Estimated by a model fitted to DFT

{"formula": "ordered Hf0.5Zr0.5O2", "sg": "#7", "case": "Ga_Zr-Zn_Hf pair, ordered arrangement of the alloy atoms", "xc": "estimated HSE06", "binding energy (positive if they attract) (Ga_Zr(-1) + Zn_Hf(-2) → Ga_Zr–Zn_Hf(-3)) [eV]": -0.05}
{"formula": "β-Si3N4", "case": "Re_Si-Ti_Si pair", "xc": "surrogate HSE06", "binding energy (positive if they attract) (between neutral defects) [eV]": 0.44}
{"formula": "tetragonal SrTiO3", "sg": "I4/mcm", "case": "Sn on Ti's site next to Zn on Ti's site", "xc": "estimated HSE06", "binding energy (positive if they attract) (Fermi level at the conduction band's bottom) [eV]": -0.09}
{"formula": "α-quartz SiO2", "case": "C_Si-Li_i pair", "xc": "ML-HSE06", "binding energy (positive if they attract) (C_Si(0) + Li_i(0) → C_Si–Li_i(0)) [eV]": 1.89}
{"formula": "h-BN", "case": "Na_B-Be_i pair", "xc": "ML-HSE06", "binding energy (positive if they attract) (Na_B(-2) + Be_i(0) → Na_B–Be_i(-2)) [eV]": 1.88}
{"formula": "HfSiO4", "sg": "I41/amd", "case": "Al on Hf's site next to La on Hf's site", "xc": "estimated HSE06", "binding energy (positive if they attract) (Al_Hf(0) + La_Hf(-1) → Al_Hf–La_Hf(-1)) [eV]": 0.46}
{"formula": "m-ZrO2", "case": "N_O-Vac_Zr pair", "xc": "ML-estimated HSE06", "binding energy (positive if they attract) (N_O(+1) + v_Zr(0) → N_O–v_Zr(+1)) [eV]": 4.98}
{"formula": "rutile TiO2", "sg": "P42/mnm", "case": "Ga on O's site next to Zr on Ti's site", "xc": "ML-HSE06", "binding energy (positive if they attract) (between neutral defects) [eV]": -0.04}
{"formula": "monoclinic HfO2", "case": "C_Hf-Nb_Hf pair", "xc": "ML-estimated HSE06", "binding energy (positive if they attract) (C_Hf(-1) + Nb_Hf(0) → C_Hf–Nb_Hf(-1)) [eV]": 0.73}
{"formula": "Si2N2O", "sg": "#36", "case": "Ca_Si-Be_i pair", "xc": "ML-HSE06", "binding energy (positive if they attract) (Ca_Si(-2) + Be_i(0) → Ca_Si–Be_i(-2)) [eV]": 0.76}
{"formula": "monoclinic Ga2O3", "case": "Ge_Ga-K_i pair", "xc": "ML-HSE06", "binding energy (positive if they attract) (Fermi level at the conduction band's bottom) [eV]": -0.17}
{"formula": "wurtzite GaN", "sg": "#186", "case": "K_Ga-Vac_Ga pair", "xc": "surrogate HSE06", "binding energy (positive if they attract) (K_Ga(-2) + v_Ga(-2) → K_Ga–v_Ga(-4)) [eV]": -0.42}
{"formula": "rutile SnO2", "sg": "P42/mnm", "case": "Be on Sn's site next to Mo on Sn's site", "xc": "ML-HSE06", "binding energy (positive if they attract) (Be_Sn(0) + Mo_Sn(+2) → Be_Sn–Mo_Sn(+2)) [eV]": 0.63}
{"formula": "wurtzite AlN", "sg": "#186", "case": "Y_Al-Zn_Al pair", "xc": "surrogate HSE06", "binding energy (positive if they attract) (Fermi level at the conduction band's bottom) [eV]": 0.05}
{"formula": "C", "sg": "#227", "case": "F_i-N_i pair", "xc": "ML-predicted HSE06", "binding energy (positive if they attract) (F_i(-1) + N_i(-1) → F_i–N_i(-2)) [eV]": 0.14}
{"formula": "α-Al2O3", "sg": "R-3c", "case": "P on O's site next to Ti on Al's site", "xc": "surrogate HSE06", "binding energy (positive if they attract) (P_O(+1) + Ti_Al(+1) → P_O–Ti_Al(+2)) [eV]": 0.13}
{"formula": "wurtzite ZnO", "case": "Ni_i-Zn_i pair", "xc": "ML-HSE06", "binding energy (positive if they attract) (Ni_i(0) + Zn_i(+2) → Ni_i–Zn_i(+2)) [eV]": 0.28}
{"formula": "zinc-blende Si0.5Ge0.5", "sg": "#216", "case": "Vac_Si-Li_i pair, ordered arrangement of the alloy atoms", "xc": "surrogate HSE06", "binding energy (positive if they attract) (Fermi level at mid-gap) [eV]": 0.97}
{"formula": "InGaZnO4", "sg": "P2/m", "case": "Sc on In's site next to Si on In's site, an ordered alloy", "xc": "surrogate HSE06", "binding energy (positive if they attract) (between neutral defects) [eV]": 0.12}
{"formula": "alpha-SnO", "case": "Cl_O-Na_Sn pair", "xc": "ML-estimated HSE06", "binding energy (positive if they attract) (Cl_O(+1) + Na_Sn(-1) → Cl_O–Na_Sn(0)) [eV]": 0.45}
{"formula": "zinc-blende InP", "sg": "#216", "case": "In_P-Mn_In pair", "xc": "ML-predicted HSE06", "binding energy (positive if they attract) (Fermi level at the valence band's top) [eV]": 1.03}
{"formula": "zinc-blende ZnTe", "case": "Si_Zn-F_i pair", "xc": "ML-estimated HSE06", "binding energy (positive if they attract) (Fermi level at mid-gap) [eV]": 0.93}
{"formula": "4H-SiC", "sg": "#186", "case": "Be_Si-Co_i pair", "xc": "ML-predicted HSE06", "binding energy (positive if they attract) (Be_Si(-1) + Co_i(+1) → Be_Si–Co_i(0)) [eV]": 2.6}
{"formula": "zinc-blende GaAs", "sg": "F-43m", "case": "K on Ga's site next to interstitial vanadium (V, which isn't a vacancy)", "xc": "ML-HSE06", "binding energy (positive if they attract) (Fermi level at the conduction band's bottom) [eV]": 0.77}